Calculated results with some random noise added

We ran approximate hybrid DFT (HSE06) on Ge on Al's site next to Mg on Al's site in alpha-Al2O3 [R-3c] (remark: some electrons of Ge_Al–Mg_Al(-3) may be the host's own) and found that its pair binding energy (($\mathrm{Ge_{Al}}$-$\mathrm{Mg_{Al}}$)′′′ formed from $\mathrm{Ge_{Al}}$′′ + $\mathrm{Mg_{Al}}$′, positive if bound) is -0.72 eV.